These calculated values have been blurred a little, so none is exact.

Within approximate r2SCAN+rVV10 with HSE06 band edges, the ΦBn for CrB (010) on top of TeO2 (101) (remark: this method failed a lab check: a barrier's change between two metals on one substrate) comes to about 1.93 eV.
Note that the approximate r2SCAN with HSE06 band edges ΦBn for Fe on top of F-terminated diamond (111) (remark: this method failed its lab check) is 0.4 eV.
The ΦBn obtained with approximate r2SCAN with HSE06 band edges for Pb on top of Ge (111) is 0.60 eV.
In the approximate r2SCAN+rVV10 with HSE06 band edges description of TiN(001) on ZrO2-ended BaZrO3(001) (cubic perovskite structure), the ΦBn is about 1.0 eV.
Using approximate r2SCAN with hybrid band edges, we find that the conduction band offset (insulator relative to the semiconductor) for a film of amorphous Be2Tm2O5 on GaN (remark: a learned potential made the glass; this method failed a lab check: barrier for electrons; 4f levels left out) is about 2.1 eV.
